Wherever a method is named below, the value is a machine-learned estimate of what it would give, not a calculation or measurement. Some random noise has been added.

For an interstitial nitrogen atom bound to a vacancy with one Te on neighbouring lattice sites in germanium (Ge), the trap binding energy (last interstitial only, all species neutral, positive if trapped) expected from surrogate HSE06 is 3.3 eV.
For the work of separation (relaxed, with the impurity staying on whichever surface gives the lower energy) of the Ru(0001)/C-terminated W2C(110) (ζ-Fe2N structure) boundary decorated with aluminum impurities at 2.5e14 cm⁻² (remark: this method has passed no lab check, and failed one on pairs that react), surrogate r²SCAN+rVV10 yields 3.80 J/m^2.
The surrogate HSE06 functional places the binding energy of the complex (neutral defects, energy cost of separating the pair) for the F-N pair (F_As–N_i) in B3 AlAs at 4.2 eV.
With surrogate r2SCAN, the segregation energy (best interface site versus semiconductor bulk, negative values favour pile-up) for a single lithium interstitial located at the Si(001)/a-Y2O3 boundary (remark: an idealized interface; a learned potential made the glass) is about -1.6 eV.
At the surrogate r2SCAN level, the relaxed work of separation for Ni(001) on TiN(001) (rock salt structure) with a sheet density of 7.5e14 fluorine atoms per cm² trapped beneath the film (remark: not checked against measurements) is about 0.6 J/m^2.
Entry for interstitial carbon sitting between the Ni2Ge film and the Si(110) surface (remark: an idealized interface): surrogate r2SCAN segregation energy (best interface site versus semiconductor bulk, negative values favour pile-up) = about -2.0 eV.
System: one ruthenium atom in an interstitial position at the junction of WGe2 and Si(001) (remark: an idealized interface); functional: surrogate r2SCAN; segregation energy (negative when the best interface site is more stable than a site inside the semiconductor): -1.5 eV.
What does surrogate r2SCAN give for the interfacial segregation energy (energy at the preferred interface site, taking the semiconductor interior as zero) of the Sc_i defect at the buried interface of Sc-covered Si(001) (remark: an idealized interface)? about -2.0 eV.
For the pairing energy (positive means attraction) for neutral defects of an interstitial oxygen atom paired with substitutional palladium (O_{i}–Pd_{Si}) in diamond cubic elemental silicon, surrogate HSE06 yields 0.29 eV.
Surrogate HSE06 predicts the binding energy (positive if they attract) (between neutral defects) for the sulfur–yttrium complex (S<sub>Si</sub>–Y<sub>Ge</sub>) in zinc-blende Si<sub>0.5</sub>Ge<sub>0.5</sub> (alloy with ordered site occupancy) to be about 3.1 eV.
Note on sulfur substituting for Si at the Si(001) face beneath a layer of NbRh3 (remark: an idealized interface): dopant segregation energy (positive if the dopant prefers the semiconductor interior to every interface site) with surrogate r2SCAN is -2.2 eV.
Entry for sulfur occupying one Si site located at the Si(001)/Nb4N5 (relaxed from COD 1539323) boundary (remark: an idealized interface): surrogate r2SCAN energy of segregation (dopant at the optimal interface site minus dopant in the semiconductor) = about -1.8 eV.
Entry for Bi on Ge's site next to interstitial Zr in zinc-blende SiGe (F-43m, an ordered alloy): surrogate HSE06 binding energy of the complex (neutral defects, positive means attraction) = about 0.5 eV.
Applied to Ti-terminated Ti5Si3(10-11) (Mn5Si3 structure) coated with Zn(0001), with 9.8e14 oxygen atoms per square centimetre at the boundary (remark: this method has passed no lab check, and failed one on pairs that react), surrogate r²SCAN+rVV10 gives the relaxed interfacial work of separation as 0.4 J/m^2.
[surrogate HSE06] The binding energy of the complex (energy released on pairing) for neutral defects for Br on Ge's site next to interstitial Ru in zinc-blende SiGe (F-43m, an ordered alloy) is 2.1 eV.
The entry for Pt(001) in contact with Pd2Si(11-21) (Fe2P structure) across an interface containing silicon at a coverage of 1/4 ML (remark: this method has passed no lab check, and failed one on pairs that react) records the surrogate r²SCAN+rVV10 relaxed adhesion energy (work per area to split the interface, minimized over which surface keeps the impurity) as 3.4 J/m^2.
The surrogate HSE06 prediction for the binding energy (positive if they attract) (between neutral defects) of the Na$_{i}$–Sc$_{i}$ center in c-BN is 4.2 eV.
